Properties predicted by machine learning for real and hypothetical materials (not simulated directly)

Compound & Symmetry & Case & Method & Remark & Result \\
\hline
La2Be2SnO7 & P-421m & - & ML-HSE06 & - & ε_∞ 3.58 \\
monoclinic YLa₁₀ & #12 & - & ML-r2SCAN & - & ħω_p 2.60 eV \\
junction between Sr₀.₅Pb₀.₅Zr₀.₂₅Sn₀.₇₅O₃ and Sr₀.₅Pb₀.₅ZrO₃ on a (001) PbHfO₃ substrate & - & - & an ML model of a dielectric-dependent hybrid + SOC & this method failed a lab check & E_v(Sr₀.₅Pb₀.₅Zr₀.₂₅Sn₀.₇₅O₃) - E_v(Sr₀.₅Pb₀.₅ZrO₃) -0.37 eV \\
cubic Pd₆K₂As & #225 & - & ML-r2SCAN & - & modulus of rigidity 23.9 GPa \\
GaAs0.9375Sb0.0625/GaAs0.875P0.125 on GaAs(001) & - & - & ML-HSE06 + SOC & this method failed a lab check & E_v(GaAs₀.₉₃₇₅Sb₀.₀₆₂₅) - E_v(GaAs₀.₈₇₅P₀.₁₂₅) 0.15 eV \\
trigonal PdRh₂ & #164 & (0001) surface plane & ML-r2SCAN & - & surface energy per unit area 1.71 J m⁻² \\
amorphous La0.8Hf0.2O1.6 on SiGe3 & - & - & ML-r²SCAN with hybrid band edges & a learned potential made the glass; this method failed a lab check & conduction-band offset ΔE_c (barrier for electrons) 2.54 eV \\
Cu6Zn3As4S12 & R3 & Ce on Zn's site, in the growth that favours it most & ML-r²SCAN with HSE06 band edges & further charges may be stable & E_form (E_F at midgap) 2.07 eV \\
Li₃N(101̄0) covered by Ti₃InN(111) & - & - & ML-r²SCAN+rVV10 & this method failed a lab check & W_sep 1.84 J m⁻² \\
Au(001) on CaTiO3(100) (orthorhombic perovskite structure) & - & - & ML-r²SCAN+rVV10 with HSE06 band edges & - & electron barrier height 0.62 eV \\
Ir on InGaAs2(001) & - & - & ML-r2SCAN & - & interface energy E_int 1.05 J m⁻² \\
orthorhombic NiSi₂O₅ & #60 & - & ML-r²SCAN+U & - & hole effective mass m_h* 9.2 m₀ \\